Output of a DFT surrogate for known or invented materials:

ML-HSE06 + spin-orbit coupling run on interface of AlGaAs (Al content 75%) with In0.3125Ga0.6875As0.3125P0.6875, strained to GaAs0.875P0.125 (001) (remark: this method failed a lab check) finished: VBM of Al0.75Ga0.25As relative to In0.3125Ga0.6875As0.3125P0.6875 = -0.13 eV
ML-HSE06 + spin-orbit coupling run on In0.3125Ga0.6875As0.3125Sb0.6875/Al0.625Ga0.375As0.4375Sb0.5625 on InP(001) (remark: this method failed a lab check) finished: VBM of In0.3125Ga0.6875As0.3125Sb0.6875 relative to Al0.625Ga0.375As0.4375Sb0.5625 = 0.53 eV
ML-HSE06 + spin-orbit coupling run on interface of AlGaAs (Al content 81.25%) with In0.3125Al0.1875Ga0.5As0.75Sb0.25, strained to GaAs (001) (remark: this method failed a lab check) finished: VBM of Al0.8125Ga0.1875As relative to In0.3125Al0.1875Ga0.5As0.75Sb0.25 = -0.89 eV
ML-HSE06 + spin-orbit coupling run on GaAs/In0.1875Al0.5625Ga0.25As on GaAs(001) (remark: this method failed a lab check) finished: VBM of GaAs relative to In0.1875Al0.5625Ga0.25As = 0.25 eV
ML-HSE06 + spin-orbit coupling run on GaSb/Al0.3125Ga0.6875As on GaSb(001) (remark: this method failed a lab check) finished: VBM of GaSb relative to Al0.3125Ga0.6875As = 0.40 eV
ML-HSE06 + spin-orbit coupling run on interface of GaAsSb (Sb content 25%) with ZnS0.1875Se0.75Te0.0625, strained to GaAs (001) (remark: this method failed a lab check) finished: VBM of GaAs0.75Sb0.25 relative to ZnS0.1875Se0.75Te0.0625 = 1.22 eV
ML-HSE06 + spin-orbit coupling run on interface of In0.25Ga0.75As0.5P0.5 with AlAs, strained to GaP (110) (remark: this method failed a lab check) finished: VBM of In0.25Ga0.75As0.5P0.5 relative to AlAs = 0.40 eV
ML-HSE06 + spin-orbit coupling run on interface of HgCdS (Hg content 43.75%) with In0.1875Al0.75Ga0.0625As, strained to GaSb (110) (remark: this method failed a lab check) finished: VBM of Hg0.4375Cd0.5625S relative to In0.1875Al0.75Ga0.0625As = -0.74 eV
ML-HSE06 + spin-orbit coupling run on interface of InAsP (P content 87.5%) with InAlAs (In content 6.25%), strained to In0.625Al0.375As (001) (remark: this method failed a lab check) finished: VBM of InAs0.125P0.875 relative to In0.0625Al0.9375As = -0.05 eV
ML-HSE06 + spin-orbit coupling run on Si0.1875Ge0.78125Sn0.03125/Si0.84375Ge0.15625 on Ge(110) (remark: this method failed a lab check) finished: VBM of Si0.1875Ge0.78125Sn0.03125 relative to Si0.84375Ge0.15625 = 0.38 eV
ML-HSE06 + spin-orbit coupling run on interface of HgZnTe (Hg content 43.75%) with HgCdTe (Hg content 62.5%), strained to In0.875Al0.125Sb (001) (remark: this method failed a lab check) finished: VBM of Hg0.4375Zn0.5625Te relative to Hg0.625Cd0.375Te = 0.01 eV
ML-HSE06 + spin-orbit coupling run on interface of ZnCdSe (Zn content 18.75%) with HgMgSe (Hg content 31.25%), strained to Zn0.125Cd0.875Se (001) (remark: this method failed a lab check) finished: VBM of Zn0.1875Cd0.8125Se relative to Hg0.3125Mg0.6875Se = 0.23 eV